## InPaTe4 (space group R-3m)
ML-r2SCANh results
static dielectric constant: 29

## Mg2VN3 (space group C2/c)
ML-DFT (r2SCAN) results
static dielectric constant: 28

## CeY3Bi2H2Br16 (space group P-1)
ML-r2SCAN and r2SCAN+rVV10 results
static dielectric constant: 9

## K2Sr2BeSi6H2O17 (space group P1)
ML-r2SCANh results
static dielectric constant: 7

## Lu2Cr2O7 (space group Fd-3m)
ML-r2SCAN+U, with HSE06's ε∞ results
static dielectric constant: 43

## potassium hexafluoroplatinate(IV) (space group C2/c)
ML-DFT (r2SCAN) results
static dielectric constant: 5.5

## CaTi2O5 (space group Cmcm)
ML-PBEsol+U results
static dielectric constant: 27

## SrTi2FeO6 (space group P2/m)
ML-r2SCAN+U, with HSE06's ε∞ results
static dielectric constant: 35

## KHg2Br5 (space group P21/m)
ML-r2SCAN+rVV10 results
static dielectric constant: 14

## PbGa2O4 (space group P-1)
ML-r2SCANh results
static dielectric constant: 16

## Ce(CO3)F (space group P-62c)
ML-r2SCAN+U and HSE06 results
static dielectric constant: 13

## DyO(O2) (space group Cmcm)
ML-r2SCAN+rVV10, with PBEsol's ε∞ results
static dielectric constant: 15